crystal & functional & remark & n-SBH [eV] \\
\hline
HfSn on a c-BN (001) substrate & ML-r2SCAN with HSE06 band edges & this method failed a lab check & 3.1 \\
TiAl3 on Si(001) & ML-r2SCAN with HSE06 band edges & this method failed a lab check & 0.3 \\
CuS$_2$ on an AlGaSb$_2$ (001) substrate & ML-r2SCAN with HSE06 band edges & this method failed a lab check & 0.4 \\
CuS on a F-terminated diamond (100) substrate & ML-r2SCAN with HSE06 band edges & this method failed a lab check & 1.6 \\